Properties predicted by machine learning (not calculations).

Within ML-HSE06, Mn on In's site in AgIn5S8 (F-43m) (remark: further charges may be stable) is found to have a transition level above valence band (+1/0) of 0.31 eV.

a-Mg0.78Y0.22OxNy (N/(N+O) = 0.47) was studied in ML-r2SCAN+rVV10 (remark: a learned potential made the glass), where its density equals 3.47 g/cm³.

NiPd11Tl4H3 (No. 123) was studied in ML-r²SCAN, where its predicted band gap equals 0.00 eV.

Within ML-r²SCAN, the (0001) surface of LiTi2ZrSe6 (P-31m) is found to have a surface energy of 0.16 J/m2.

A neutral Zn vacancy in GdPt3Zn2 (P6/mmm) (Zn-rich) was studied in ML-r²SCAN, where its formation energy equals 1.58 eV.

Within ML-r2SCAN with HSE06 band edges, Zr3Cu4Si2/Si (110) (remark: this method failed a lab check) is found to have an electron barrier of 0.28 eV.

Within ML-r2SCAN+rVV10, the As2SiS4(0001) surface (No. 166) is found to have an ionization potential of 5.54 eV.

Within ML-r²SCAN, Cu2Ga2TeSe3 (No. 5) (at a temperature of 300 K) is found to have an isotopically pure lattice thermal conductivity of 7.7 W/(m K).